K0.5Na0.5Ta0.25Nb0.75O3/Ba0.5Sr0.5HfO3 on PrScO3(001) was studied in an ML model of a dielectric-dependent hybrid with spin–orbit coupling (remark: this method failed a lab check), where its VBO (K0.5Na0.5Ta0.25Nb0.75O3 − Ba0.5Sr0.5HfO3) equals 0.50 eV.
a β-Al0.25In0.25Ga1.5O3/β-Al0.75In0.5Ga0.75O3 heterostructure, strained to β-AlGaO3 (001) was studied in an ML model of a dielectric-dependent hybrid with spin–orbit coupling (remark: this method failed a lab check), where its VBO (β-Al0.25In0.25Ga1.5O3 − β-Al0.75In0.5Ga0.75O3) equals -0.12 eV.
a NaTaxSb1−xO3 (x = 0.25)/KTaxSb1−xO3 (x = 0.75) heterostructure, strained to SrSnO3 (001) was studied in an ML model of a dielectric-dependent hybrid with spin–orbit coupling (remark: this method failed a lab check), where its VBO (NaTa0.25Sb0.75O3 − KTa0.75Sb0.25O3) equals -0.11 eV.
Within an ML model of a dielectric-dependent hybrid with spin–orbit coupling, a SrTiO3/AgTaO3 heterostructure, strained to KSbO3 (001) (remark: this method failed a lab check) is found to have a VBO (SrTiO3 − AgTaO3) of -0.27 eV.
Within an ML model of a dielectric-dependent hybrid with spin–orbit coupling, AgNbO3/Ba0.5Ca0.5TiO3 on BaTi0.5Ge0.5O3(001) (remark: this method failed a lab check) is found to have a VBO (AgNbO3 − Ba0.5Ca0.5TiO3) of 0.59 eV.
a β-Al0.75In0.5Ga0.75O3/β-AlxIn1−xGaO3 (x = 0.75) heterostructure, strained to β-Al0.75In0.5Ga0.75O3 (001) was studied in an ML model of a dielectric-dependent hybrid with spin–orbit coupling (remark: this method failed a lab check), where its VBO (β-Al0.75In0.5Ga0.75O3 − β-Al0.75In0.25GaO3) equals 0.06 eV.
a BaxPb1−xSnO3 (x = 0.5)/KxNa1−xTaO3 (x = 0.5) heterostructure, strained to SrTiO3 (001) was studied in an ML model of a dielectric-dependent hybrid with spin–orbit coupling (remark: this method failed a lab check), where its VBO (Ba0.5Pb0.5SnO3 − K0.5Na0.5TaO3) equals 0.53 eV.
a LaAlxSc1−xO3 (x = 0.75)/BaxSr1−xTiO3 (x = 0.5) heterostructure, strained to AgTaO3 (001) was studied in an ML model of a dielectric-dependent hybrid with spin–orbit coupling (remark: this method failed a lab check), where its VBO (LaAl0.75Sc0.25O3 − Ba0.5Sr0.5TiO3) equals -0.26 eV.